According to ML-HSE06 + SOC, In₀.₃₁₂₅Al₀.₆₈₇₅As₀.₆₈₇₅Sb₀.₃₁₂₅/Al₀.₅₆₂₅Ga₀.₄₃₇₅As₀.₇₅P₀.₂₅, coherently strained to (001)-oriented In₀.₅Al₀.₅As (remark: this method failed a lab check) has a band offset CBM(second layer) − CBM(first layer) of -0.3 eV.
At the ML-HSE06 + SOC level, In₀.₄₃₇₅Al₀.₅₆₂₅As₀.₆₂₅Sb₀.₃₇₅/Al₀.₄₃₇₅Ga₀.₅₆₂₅Sb, coherently strained to (001)-oriented InP (remark: this method failed a lab check) shows a band offset CBM(second layer) − CBM(first layer) of 0.2 eV.
According to ML-HSE06 + SOC, In₀.₁₈₇₅Al₀.₈₁₂₅Sb/In₀.₁₂₅Ga₀.₈₇₅Sb, coherently strained to (001)-oriented GaSb (remark: this method failed a lab check) has a band offset CBM(second layer) − CBM(first layer) of -0.5 eV.
According to ML-HSE06 + SOC, In₀.₁₈₇₅Al₀.₈₁₂₅P/In₀.₆₂₅Al₀.₃₇₅As, coherently strained to (110)-oriented InAs (remark: this method failed a lab check) has a band offset CBM(second layer) − CBM(first layer) of -0.1 eV.
According to ML-HSE06 + SOC, In₀.₅Al₀.₀₆₂₅Ga₀.₄₃₇₅As/In₀.₉₃₇₅Al₀.₀₆₂₅As₀.₇₅P₀.₂₅, coherently strained to (001)-oriented InP (remark: this method failed a lab check) has a band offset CBM(second layer) − CBM(first layer) of 0.0 eV.
According to ML-HSE06 + SOC, AlAs₀.₂₅Sb₀.₇₅/In₀.₈₇₅Al₀.₁₂₅P, coherently strained to (110)-oriented InP (remark: this method failed a lab check) has a band offset CBM(second layer) − CBM(first layer) of -0.4 eV.
According to ML-HSE06 + SOC, In₀.₆₈₇₅Al₀.₃₁₂₅As₀.₃₁₂₅Sb₀.₆₈₇₅/In₀.₃₇₅Ga₀.₆₂₅As, coherently strained to (001)-oriented AlAs₀.₅Sb₀.₅ (remark: this method failed a lab check) has a band offset CBM(second layer) − CBM(first layer) of -0.6 eV.
At the ML-HSE06 + SOC level, In₀.₂₅Al₀.₆₂₅Ga₀.₁₂₅As₀.₂₅P₀.₇₅/Al₀.₈₇₅Ga₀.₁₂₅As, coherently strained to (001)-oriented GaAs (remark: this method failed a lab check) shows a band offset CBM(second layer) − CBM(first layer) of 0.1 eV.
At the ML-HSE06 + SOC level, In₀.₀₆₂₅Ga₀.₉₃₇₅As/In₀.₅Al₀.₁₈₇₅Ga₀.₃₁₂₅As, coherently strained to (001)-oriented GaP₀.₅Sb₀.₅ (remark: this method failed a lab check) shows a band offset CBM(second layer) − CBM(first layer) of 0.0 eV.
At the ML-HSE06 + SOC level, In₀.₅Al₀.₅As/In₀.₈₇₅Al₀.₁₂₅As, coherently strained to (001)-oriented InP (remark: this method failed a lab check) shows a band offset CBM(second layer) − CBM(first layer) of -0.5 eV.
According to ML-HSE06 + SOC, In₀.₅Ga₀.₅P/GaAs₀.₆₂₅P₀.₃₇₅, coherently strained to (110)-oriented GaAs (remark: this method failed a lab check) has a band offset CBM(second layer) − CBM(first layer) of -0.1 eV.
According to ML-HSE06 + SOC, Al₀.₃₇₅Ga₀.₆₂₅As/Zn₀.₅₆₂₅Cd₀.₄₃₇₅S₀.₉₃₇₅Te₀.₀₆₂₅, coherently strained to (001)-oriented AlAs (remark: this method failed a lab check) has a band offset CBM(second layer) − CBM(first layer) of -0.5 eV.
At the ML-HSE06 + SOC level, GaSb/AlAs0.625P0.375 on GaAs(001) (remark: this method failed a lab check) shows a band offset CBM(second layer) − CBM(first layer) of -0.2 eV.
According to ML-HSE06 + SOC, Al₀.₈₇₅Ga₀.₁₂₅As₀.₇₅P₀.₂₅/In₀.₁₈₇₅Al₀.₈₁₂₅As, coherently strained to (001)-oriented InP (remark: this method failed a lab check) has a band offset CBM(second layer) − CBM(first layer) of 0.2 eV.
According to ML-HSE06 + SOC, Al₀.₁₈₇₅Ga₀.₈₁₂₅Sb/In₀.₄₃₇₅Ga₀.₅₆₂₅As₀.₅Sb₀.₅, coherently strained to (001)-oriented InAs₀.₈₇₅P₀.₁₂₅ (remark: this method failed a lab check) has a band offset CBM(second layer) − CBM(first layer) of -0.7 eV.
According to ML-HSE06 + SOC, In0.125Al0.875As0.4375P0.5625/GaAs on Ge(110) (remark: this method failed a lab check) has a band offset CBM(second layer) − CBM(first layer) of 0.0 eV.
According to ML-HSE06 + SOC, Hg₀.₅Mg₀.₅S/In₀.₅Al₀.₅As, coherently strained to (001)-oriented Ge (remark: this method failed a lab check) has a band offset CBM(second layer) − CBM(first layer) of 0.8 eV.
According to ML-HSE06 + SOC, In0.25Ga0.75As0.1875Sb0.8125/In0.625Ga0.375As on AlSb(110) (remark: this method failed a lab check) has a band offset CBM(second layer) − CBM(first layer) of -0.7 eV.
At the ML-HSE06 + SOC level, InAs0.1875P0.8125/In0.0625Al0.625Ga0.3125As0.6875Sb0.3125 on InP(001) (remark: this method failed a lab check) shows a band offset CBM(second layer) − CBM(first layer) of 0.7 eV.
At the ML-HSE06 + SOC level, In₀.₃₇₅Al₀.₆₂₅As/Hg₀.₅Zn₀.₅S, coherently strained to (001)-oriented GaSb (remark: this method failed a lab check) shows a band offset CBM(second layer) − CBM(first layer) of -0.8 eV.
At the ML-HSE06 + SOC level, Zn0.5625Cd0.4375Se/ZnS0.5625Te0.4375 on GaP(001) (remark: this method failed a lab check) shows a band offset CBM(second layer) − CBM(first layer) of 0.6 eV.
According to ML-HSE06 + SOC, InAs₀.₉₃₇₅Sb₀.₀₆₂₅/AlAs, coherently strained to (001)-oriented AlSb (remark: this method failed a lab check) has a band offset CBM(second layer) − CBM(first layer) of 0.8 eV.
At the ML-HSE06 + SOC level, In₀.₁₂₅Al₀.₈₇₅As/In₀.₄₃₇₅Al₀.₅₆₂₅As₀.₃₇₅P₀.₆₂₅, coherently strained to (001)-oriented GaAs (remark: this method failed a lab check) shows a band offset CBM(second layer) − CBM(first layer) of 0.0 eV.
At the ML-HSE06 + SOC level, GaAs₀.₉₃₇₅P₀.₀₆₂₅/In₀.₅₆₂₅Al₀.₄₃₇₅P, coherently strained to (001)-oriented GaP₀.₆₂₅Sb₀.₃₇₅ (remark: this method failed a lab check) shows a band offset CBM(second layer) − CBM(first layer) of 0.2 eV.
At the ML-HSE06 + SOC level, In0.25Al0.75N/Al0.5Ga0.5N on GaN(0001) (remark: this method failed a lab check) shows a band offset CBM(second layer) − CBM(first layer) of 0.5 eV.
At the ML-HSE06 + SOC level, Zn₀.₂₅Mg₀.₇₅S/Al₀.₆₂₅Ga₀.₃₇₅As₀.₈₇₅Sb₀.₁₂₅, coherently strained to (001)-oriented GaAs (remark: this method failed a lab check) shows a band offset CBM(second layer) − CBM(first layer) of 0.0 eV.
According to ML-HSE06 + SOC, AlAs₀.₅Sb₀.₅/In₀.₈₇₅Al₀.₁₂₅As₀.₀₆₂₅P₀.₉₃₇₅, coherently strained to (110)-oriented GaSb (remark: this method failed a lab check) has a band offset CBM(second layer) − CBM(first layer) of -0.8 eV.
According to ML-HSE06 + SOC, Si₀.₃₄₃₇₅Ge₀.₆₅₆₂₅/Si₀.₉₃₇₅Sn₀.₀₆₂₅, coherently strained to (001)-oriented Si₀.₅Ge₀.₅ (remark: this method failed a lab check) has a band offset CBM(second layer) − CBM(first layer) of -0.4 eV.
At the ML-HSE06 + SOC level, In₀.₂₅Al₀.₀₆₂₅Ga₀.₆₈₇₅Sb/In₀.₈₁₂₅Al₀.₁₈₇₅As, coherently strained to (001)-oriented InAs (remark: this method failed a lab check) shows a band offset CBM(second layer) − CBM(first layer) of -0.6 eV.
According to ML-HSE06 + SOC, InAs₀.₀₆₂₅P₀.₉₃₇₅/CdS₀.₅Se₀.₅, coherently strained to (001)-oriented In₀.₆₂₅Al₀.₃₇₅As (remark: this method failed a lab check) has a band offset CBM(second layer) − CBM(first layer) of -0.2 eV.
According to ML-HSE06 + SOC, Si₀.₈₁₂₅Ge₀.₁₈₇₅/Si₀.₀₆₂₅Ge₀.₉₃₇₅, coherently strained to (110)-oriented Ge (remark: this method failed a lab check) has a band offset CBM(second layer) − CBM(first layer) of 0.3 eV.
At the ML-HSE06 + SOC level, InAs0.8125Sb0.1875/In0.25Ga0.75As0.25Sb0.75 on InAs(001) (remark: this method failed a lab check) shows a band offset CBM(second layer) − CBM(first layer) of 0.5 eV.